ML-r2SCAN meta-GGA gives copper containing dissolved tin at 400 kelvin a free energy of segregation to grain boundaries of -0.63 eV.